triclinic AgIn3Hf4Li3GeS12 (P-1)
functional: ML-r2SCAN meta-GGA
longitudinal acoustic velocity: 3.7 km/s

NiTl3 (P42/mnm)
functional: ML-r2SCAN meta-GGA
longitudinal acoustic velocity: 2.5 km/s

SrSc2Ir4Co4 (I-42m)
functional: ML-r2SCAN meta-GGA
longitudinal acoustic velocity: 4.4 km/s

tetragonal PdNiY2C (P4/mmm)
functional: ML-r2SCAN meta-GGA
longitudinal acoustic velocity: 5.4 km/s

Sc2MnGeSi (C2/m)
functional: ML-r2SCAN meta-GGA
longitudinal acoustic velocity: 6.5 km/s

LaY7S12 (Pm)
functional: ML-r2SCAN meta-GGA
longitudinal acoustic velocity: 5.5 km/s

monoclinic W4Ta3Se2 (C2/m)
functional: ML-r2SCAN+rVV10
longitudinal acoustic velocity: 3.6 km/s

orthorhombic C3H6NaBrN4 (Pnma)
functional: ML-r2SCAN+rVV10
longitudinal acoustic velocity: 3.7 km/s

NbSO5 (P1)
functional: ML-r2SCAN meta-GGA
longitudinal acoustic velocity: 5.3 km/s

YMg3Zn2 (P6/mmm)
functional: ML-r2SCAN meta-GGA
longitudinal acoustic velocity: 5.2 km/s

tetragonal In5AgSc (P4/mmm)
functional: ML-r2SCAN meta-GGA
longitudinal acoustic velocity: 3.3 km/s

monoclinic Ti5Pb2O12 (P2/c)
functional: ML-r2SCAN+U
longitudinal acoustic velocity: 5.6 km/s

Mn4Sn2As3 (Amm2)
functional: ML-r2SCAN meta-GGA
longitudinal acoustic velocity: 3.9 km/s

monoclinic SrTiV2O8 (C2/m)
functional: ML-r2SCAN meta-GGA
longitudinal acoustic velocity: 5.6 km/s

orthorhombic Ga2NiMg (Cmcm)
functional: ML-r2SCAN meta-GGA
longitudinal acoustic velocity: 5.0 km/s

orthorhombic Pt4Cu2GaZr3Hf5 (Ibam)
functional: ML-r2SCAN meta-GGA
longitudinal acoustic velocity: 4.3 km/s

monoclinic AuY2Si (C2)
functional: ML-r2SCAN meta-GGA
longitudinal acoustic velocity: 4.5 km/s

rhombohedral ZnAuPt2Sc4 (R-3m)
functional: ML-r2SCAN meta-GGA
longitudinal acoustic velocity: 4.3 km/s

orthorhombic Rh3ReW2 (Pmma)
functional: ML-r2SCAN meta-GGA
longitudinal acoustic velocity: 5.8 km/s

tetragonal Sc12FeNi2Sn4P2Ru (P4mm)
functional: ML-r2SCAN meta-GGA
longitudinal acoustic velocity: 5.4 km/s

hexagonal Rh6ScGe4 (P-6m2)
functional: ML-r2SCAN meta-GGA
longitudinal acoustic velocity: 5.6 km/s

ZnV2O2F8 (P-1)
functional: ML-r2SCAN+rVV10
longitudinal acoustic velocity: 3.5 km/s

tetragonal Fe4CuMg3 (I4/mmm)
functional: ML-r2SCAN meta-GGA
longitudinal acoustic velocity: 5.3 km/s

orthorhombic Rh2Fe2H (Cmce)
functional: ML-r2SCAN meta-GGA
longitudinal acoustic velocity: 5.7 km/s

orthorhombic Pd2IrMg8 (Immm)
functional: ML-r2SCAN meta-GGA
longitudinal acoustic velocity: 4.7 km/s

ScMgNbPt (R-3m)
functional: ML-r2SCAN meta-GGA
longitudinal acoustic velocity: 4.7 km/s

triclinic Sn12H10Ho2O16 (P-1)
functional: ML-r2SCAN+rVV10
longitudinal acoustic velocity: 3.0 km/s

tetragonal Ga4Ni3Y (P4/mmm)
functional: ML-r2SCAN meta-GGA
longitudinal acoustic velocity: 4.8 km/s

tetragonal In2SnBa7O2 (I4/mmm)
functional: ML-r2SCAN+rVV10
longitudinal acoustic velocity: 3.3 km/s

Y6GaSe3S2 (C2/m)
functional: ML-r2SCAN+rVV10
longitudinal acoustic velocity: 5.2 km/s

tetragonal Ga2AgPtSr (P4/nmm)
functional: ML-r2SCAN meta-GGA
longitudinal acoustic velocity: 3.6 km/s

orthorhombic W2Fe5ScCa2O14 (Pmc2_1)
functional: ML-r2SCAN+U
longitudinal acoustic velocity: 6.5 km/s